Provenance: each value below was estimated by a machine-learned model emulating the named method, and none was calculated or measured. Some random noise has been added.

What does estimated r²SCAN+rVV10 give for the interfacial work of separation (both surfaces relaxed, impurity retained by the one that binds it more strongly) of the Na(110)-on-corundum-structured Al2O3(0001) interface carrying manganese at 6.1 atoms per nm² (remark: this method failed a lab check: a work of adhesion's change between two substrates)? 0.9 J/m².
For an extra nickel atom between lattice sites at the buried interface of Ca (fcc)-covered Si(110) (remark: an idealized interface), estimated DFT-r2SCAN gives the interfacial dopant segregation energy as about -1.3 eV.
Next is the Hf_i defect bound to a vacancy whose nearest neighbours include three Bi in diamond-cubic Ge (Fd-3m), where estimated DFT-HSE06 puts the trapping energy (energy released when the neutral cluster binds one more neutral interstitial) at 1.77 eV.
In the case of the Ca/Si(111) interface with germanium occupying one Si site (remark: an idealized interface), the bulk-to-interface segregation energy from estimated DFT-r2SCAN is -0.1 eV.
In the case of the interface between Ni(001) and rock salt-structured TaN(001) containing fluorine at 0.62 monolayer coverage (remark: this method has passed no lab check, and failed one on pairs that react), the relaxed film-substrate work of separation from estimated r²SCAN+rVV10 is 0.45 J/m².
Entry for the (B$_{\mathrm{i}}$ + Ba$_{\mathrm{Si}}$) complex in 3C-carborundum: estimated DFT-HSE06 binding energy (positive if they attract) (between neutral defects) = 2.5 eV.
For Ir(111) deposited over nitrogen at 6.7 atoms per nm² on YF3(111) (remark: this method failed a lab check: a work of adhesion's change between two substrates), we find the estimated r²SCAN+rVV10 work of separation after relaxation to be 0.7 J/m².
In the estimated DFT-r2SCAN description of the Au(111)/zinc blende-structured SiC(110) junction incorporating a sheet density of 1.1e15 hydrogen atoms per cm² (remark: not checked against measurements), the work of separation (relaxed separated slabs minus the joined interface, per unit area, with the impurity on its preferred side) is about 0.1 J/m².
